Calculated results with some random noise added

4H-SiC, complex of B at a site normally held by Si and a single Mg atom replacing Si at nearest-neighbour separation by approximate HSE06 (remark: B_Si–Mg_Si can rearrange into a lower defect) → pair binding energy for a Fermi level at the conduction band's bottom -1.12 eV
monoclinic HfO2, Mg on Hf's site by approximate HSE06 (remark: the host may rearrange around Mg_Hf(+2); the host may rearrange around Mg_Hf(+1)) → ε(+2/+1) − E_V 0.05 eV
Hf0.5Zr0.5O2 in hafnia's polar orthorhombic form, with Hf and Zr in alternate (001) planes, La_Zr-Y_Hf complex by approximate HSE06 (remark: the host may rearrange around La_Zr–Y_Hf(+1)) → E(+1/0) − E_VBM 0.88 eV
WS2 in P63/mmc, fluorine migration by the interstitial mechanism, bulk 2H, charge -1 by approximate r2SCAN (remark: r2SCAN's barrier changed by -0.12 eV from the smaller supercell to the larger, so it may not be converged in the cell's size) → kinetic barrier to long-range diffusion (within the (0 0 1) plane) 1.68 eV
diamond cubic Si in Fd-3m, P on Si's site next to Sb on Si's site by approximate HSE06 → transition level above valence band (+2/+1) 0.89 eV
wurtzite GaN in P63mc, substitutional Li on the Ga site and C substituting for N side by side by approximate HSE06 (remark: C_N–Li_Ga can rearrange into a lower defect) → binding energy (positive if they attract) (C_N(+1) + Li_Ga(0) → C_N–Li_Ga(+1)) 3.11 eV
anatase TiO2, Si on Ti moving with a neighbouring V_Ti, q = -4 by approximate r2SCAN → migration barrier (along [1 0 0]) 2.26 eV
monoclinic Ga2O3, 1NN complex of In on the Ga sublattice with one Ga atom in an interstitial position by approximate HSE06 → location of ε(+3/+1) above the valence band edge 3.7 eV
MgO, Pt_i with charge 0, rock-salt by approximate r2SCAN → migration barrier (in all three dimensions) 0.86 eV
sinoite (Si2N2O), nearest-neighbor pair of a H_i interstitial and a nitrogen atom occupying an oxygen site by approximate HSE06 → binding energy associated with N_O(-1) + H_i(+1) → N_O–H_i(0) 2.76 eV
monoclinic ZrO2 in P21/c, complex of substitutional C on the O sublattice and Mg substituting for Zr by approximate HSE06 (remark: the host may rearrange around C_O–Mg_Zr(+6); C_O–Mg_Zr(+6) may not be converged) → transition level for +6/+4 relative to the VBM 0.34 eV
SrTiO3 in I4/mcm, interstitially diffusing He in the 0 charge state, tetragonal by approximate HSE06 → migration barrier (in all three dimensions) 0.55 eV
C-type Sc2O3, one Zr atom in place of a host Sc atom and F substituting for O on neighbouring sites by approximate HSE06 → transition level for -1/-2 relative to the VBM 5.94 eV
α-Al2O3, C atom occupying an Al site paired with a Ca_Al substitution by approximate HSE06 (remark: the host may rearrange around C_Al–Ca_Al(+2)) → binding energy of the complex formed via C_Al(+1) + Ca_Al(+1) → C_Al–Ca_Al(+2) 1.41 eV
diamond-cubic Ge in Fd-3m, Ge vacancy adjacent to Sb occupying one Ge site by approximate HSE06 → location of ε(-1/-2) above the valence band edge 0.65 eV
AlN, interstitial He atom in charge state 0, wurtzite by approximate r2SCAN → migration barrier (along [0 0 1]) 1.41 eV